Estimates from a network trained on simulations for real and hypothetical materials (not calculations):

Calculations on amorphous SiAlYOx (Si:Al:Y = 51:36:13) with an ML model of a learned potential yield a ρ_mass of 2.80 g/cm³.
Calculations on a β-(Al0.75In0.25)2O3/β-Al0.5In0.5GaO3 heterostructure on β-Ga2O3(−201) with an ML model of a dielectric-dependent hybrid + spin-orbit coupling (remark: this method failed a lab check) yield a conduction band offset ΔE_c (positive if lower in β-Al1.5In0.5O3) of -0.89 eV.